Estimated by a model fitted to DFT

ML-predicted HSE06 predicts that an extra F atom between lattice sites directly beside the Ag_Hf substitutional defect in monoclinic HfO2 has a binding energy for E_F pinned at mid-gap of -0.09 eV.